ML-r²SCAN+rVV10 predicts that ordered CaTe0.5Se0.5 (R3m) has a mean lattice thermal conductivity with one isotope of each element at 300 K by the Boltzmann equation in r2SCAN of 2.6 W/(m K).

ML-r²SCAN predicts that Na2PtO2 (Cmc21) (for T = 300 K) has an isotopically pure lattice thermal conductivity of 10 W/(m K).

ML-r²SCAN predicts that KTlUO4 (I4mm) (at 300 K) has an isotopically pure lattice thermal conductivity of 1.8 W/(m K).

ML-r²SCAN+rVV10 gives RbErCdTe3 (Cmcm) a mean lattice thermal conductivity with one isotope of each element at 300 K by the Boltzmann equation in r2SCAN of 1.0 W/(m K).

ML-r²SCAN predicts that B4Ti3O12 (P1) (at 300 K) has an isotopically pure lattice thermal conductivity of 5 W/(m K).

ML-r²SCAN predicts that Ca2SnSe4 (Pnma) has a mean lattice thermal conductivity with one isotope of each element at 300 K by the Boltzmann equation in r2SCAN of 2.2 W/(m K).

ML-r²SCAN predicts that PaO(BO3) (C2/m) has a mean lattice thermal conductivity with one isotope of each element at 300 K by the Boltzmann equation in r2SCAN of 6 W/(m K).

ML-r²SCAN gives Li3LaN2 (I-42d) a mean lattice thermal conductivity with one isotope of each element at 300 K by the Boltzmann equation in r2SCAN of 3 W/(m K).

ML-r²SCAN predicts that TmInO3 (R-3) (temperature: 300) has a mean lattice thermal conductivity with one isotope of each element at 300 K by the Boltzmann equation in r2SCAN of 12 W/(m K).

ML-r²SCAN predicts that ZnSnO3 (R3c) has a mean lattice thermal conductivity with one isotope of each element at 300 K by the Boltzmann equation in r2SCAN of 8 W/(m K).

ML-r²SCAN predicts that K2Sn(SeO4)2 (R-3m) (at 300 K) has an isotopically pure lattice thermal conductivity of 0.7 W/(m K).

ML-r²SCAN+rVV10 gives CdZnSeS (R3m) a mean lattice thermal conductivity with one isotope of each element at 300 K by the Boltzmann equation in r2SCAN of 8 W/(m K).

ML-r²SCAN+rVV10 gives ordered AlAs0.5P0.5 (Pmc21) a mean lattice thermal conductivity with one isotope of each element at 300 K by the Boltzmann equation in r2SCAN of 53 W/(m K).

ML-r²SCAN+rVV10 predicts that Na5Ga9SbAs3WSe17 (P-4) has a mean lattice thermal conductivity with one isotope of each element at 300 K by the Boltzmann equation in r2SCAN of 0.8 W/(m K).

ML-r²SCAN+rVV10 predicts that LaAlTeO6 (P312) (temperature: 300) has a mean lattice thermal conductivity with one isotope of each element at 300 K by the Boltzmann equation in r2SCAN of 9 W/(m K).

ML-r²SCAN+D4 gives AlSiSe (R-3m) (temperature: 300) a mean lattice thermal conductivity with one isotope of each element at 300 K by the Boltzmann equation in r2SCAN of 32 W/(m K).

ML-r²SCAN gives TaOP (C2/m) a mean lattice thermal conductivity with one isotope of each element at 300 K by the Boltzmann equation in r2SCAN of 15 W/(m K).

ML-r²SCAN gives SrGa6Se6S4 (Cccm) a mean lattice thermal conductivity with one isotope of each element at 300 K by the Boltzmann equation in r2SCAN of 1.4 W/(m K).

ML-r²SCAN predicts that Sn5O8 (Pca21) (for T = 300 K) has an isotopically pure lattice thermal conductivity of 6 W/(m K).

ML-r²SCAN+rVV10 gives CdSe (P1) a mean lattice thermal conductivity with one isotope of each element at 300 K by the Boltzmann equation in r2SCAN of 2.2 W/(m K).

ML-r²SCAN predicts that SrCaSiO4 (P21/m) (temperature: 300) has a mean lattice thermal conductivity with one isotope of each element at 300 K by the Boltzmann equation in r2SCAN of 2.2 W/(m K).

ML-r²SCAN+U gives PdMnAgF7 (P21) (for T = 300 K) an isotopically pure lattice thermal conductivity of 1.2 W/(m K).

ML-r²SCAN predicts that BaSc2(Cl2O7)2 (P-1) (for T = 300 K) has an isotopically pure lattice thermal conductivity of 1.3 W/(m K).

ML-r²SCAN+rVV10 gives BAl3As4 (I-42m) a mean lattice thermal conductivity with one isotope of each element at 300 K by the Boltzmann equation in r2SCAN of 71 W/(m K).